Estimated by a model fitted to DFT

Compound; Theory; Remark; Work of separation W_sep [J/m^2]
V2B3(010)/ErAs(100) interface; ML-predicted r²SCAN+rVV10; -; 3.1
Cmcm SrSn(111) on P42/mmc PtS(110); ML-predicted r²SCAN+rVV10; this method failed a lab check: work of separation; 2.17
Ba3SnO(110)/Ag(110) interface; ML-predicted r²SCAN+rVV10; -; 1.26
Cmcm ZrSi(010) on Fm-3m Pd(100); ML-predicted r²SCAN+rVV10; -; 4.09
HoTl(110)/NbRh3(111) interface; ML-predicted r²SCAN+rVV10; -; 3.5
InGaP2(112) [zincblende (110)]/Na2PtO2(010) interface; ML-predicted r²SCAN+rVV10; -; 0.63
WC(11-20)/Ca2Al2O5(010) interface; ML-predicted r²SCAN+rVV10; this method failed a lab check: work of separation; 2.3
CoAl(110)/TiTe2(0001) interface; ML-predicted r²SCAN+rVV10; -; 1.11
Hf(0001)/Ga2O3(100) (β-gallia structure); ML-predicted r²SCAN+rVV10; this method failed a lab check: a work of adhesion's change between two substrates; 2.16
P63/mmc V2AlC(0001) on Pm-3m SmRh(111); ML-predicted r²SCAN+rVV10; -; 3.95
CoSn(0001)/ZrSi(010) interface; ML-predicted r²SCAN+rVV10; -; 3.66
Li(111)/BaNiO3(10-10) interface; ML-predicted r²SCAN+rVV10; this method failed a lab check: work of separation; 2.12
TbN(100)/SrTiN2(001) interface; ML-predicted r²SCAN+rVV10; -; 0.78
Mg(0001) on O-ended PtCoO2(0001) (delafossite structure); ML-predicted r²SCAN+rVV10; this method has passed no lab check, and failed one on pairs that react; 4.54
MnPS3(001)/Mg3Nb6O11(0001) interface; ML-predicted r²SCAN+rVV10; -; 0.83
CuPd(110)/B-terminated AlB2(0001) (aluminium diboride type); ML-predicted r²SCAN+rVV10; this method has passed no lab check, and failed one on pairs that react; 3.29
I-42d CdSnAs2(101) on P42/mnm TiO2(100); ML-predicted r²SCAN+rVV10; -; 0.35
Ga2AsP(100) [zincblende (110)]/SnTe(110) interface; ML-predicted r²SCAN+rVV10; -; 0.47
ScPt3(110)/cubic SrZrO3(110) interface; ML-predicted r²SCAN+rVV10; this method failed a lab check: work of separation; 1.98
V(110) on MgTiO3(10−14) (ilmenite structure); ML-predicted r²SCAN+rVV10; this method failed a lab check: a work of adhesion's change between two substrates; 2.21
Hf3Ge(110)/NiSi2(110) interface; ML-predicted r²SCAN+rVV10; -; 3.81
Ni2Si(100)/Cr2O3(0001) interface; ML-predicted r²SCAN+rVV10; this method failed a lab check: work of separation; 2.09
Bi4Se3(0001)/SnO(001) interface; ML-predicted r²SCAN+rVV10; this method failed a lab check: work of separation; 0.33
TmIn3(110)/Pd3S(001) interface; ML-predicted r²SCAN+rVV10; -; 3.21
Pnma GdGaO3(100) on R-3c LaAlO3(10-14); ML-predicted r²SCAN+rVV10; -; 3.29
Pm-3n V3Si(110) on P212121 Ag2GeO3(001); ML-predicted r²SCAN+rVV10; this method failed a lab check: work of separation; 4
Pm-3m ZrRu(110) on Pmmn Cu3Al(100); ML-predicted r²SCAN+rVV10; -; 3.77
Bi2SiO5(100)/ZnO(11-20) interface; ML-predicted r²SCAN+rVV10; -; 2.2
Ca4P2O(110)/Ge(100) interface; ML-predicted r²SCAN+rVV10; -; 1.08
I4/mcm Zr2Ni(101) on P6/mmm NbB2(10-11); ML-predicted r²SCAN+rVV10; -; 3.95
Pnnm CrB4(101) on Cmcm TiSi2(010); ML-predicted r²SCAN+rVV10; -; 3.33
Pt(001) on OsB2(210) (ruthenium diboride structure); ML-predicted r²SCAN+rVV10; this method has passed no lab check, and failed one on pairs that react; 4.09